Calculated results with some random noise added

1. monoclinic HfO2 in P2_1/c, defect pair of a Nb-for-Hf substitution and a H interstitial defect: approximate HSE transition level ε(1-/2-) measured from the VBM 5.12 eV
2. zinc-blende SiC, Al-for-Si substitution: approximate HSE (remark: Al_Si(0) may not be converged) transition level ε(0/1-) measured from the VBM 0.68 eV
3. diamond (C), defect pair of substitutional As and substitutional Si: approximate HSE transition level ε(1+/1-) measured from the VBM 4.79 eV
4. wurtzite GaN in P63mc, O on N's site next to a vacancy of Ga: approximate HSE transition level ε(1+/0) measured from the VBM 0.98 eV
5. β-Ga2O3 in C2/m, Al on Ga's site next to interstitial O: approximate HSE transition level ε(0/2-) measured from the VBM 3.67 eV
6. AlN, defect pair of a Si-for-Al substitution and a vacant N site: approximate HSE transition level ε(1+/0) measured from the VBM 3.44 eV
7. Si, defect pair of substitutional P and interstitial Si: approximate HSE (remark: the host may rearrange around P_Si–Si_i(+3); P_Si–Si_i(+1) has rearranged away from the named sites; at or just beyond a band edge in HSE06) transition level ε(3+/1+) measured from the VBM 0.11 eV
8. α-Al2O3 in R-3c, defect pair of a Hf-for-Al substitution and a H interstitial defect: approximate HSE transition level ε(1-/2-) measured from the VBM 8.13 eV
9. low quartz (SiO2), defect pair of a C-for-O substitution and a K interstitial defect: approximate HSE transition level ε(1+/0) measured from the VBM 3.78 eV
10. ZrSiO4 in I41/amd, Al on Si's site: approximate HSE transition level ε(1+/0) measured from the VBM 0.27 eV
11. InGaZnO4 in P2/m, defect pair of a Hf-for-In substitution and a vacant Ga site, alloy with ordered site occupancy: approximate HSE (remark: Hf_In–v_Ga(+2) can rearrange into a lower defect; the host may rearrange around Hf_In–v_Ga(+2); the host may rearrange around Hf_In–v_Ga(+1); Hf_In–v_Ga can rearrange into a lower defect) transition level ε(2+/1+) measured from the VBM 0.8 eV
12. wurtzite BeO, defect pair of a Li-for-Be substitution and a H interstitial defect: approximate HSE transition level ε(1+/0) measured from the VBM 0.07 eV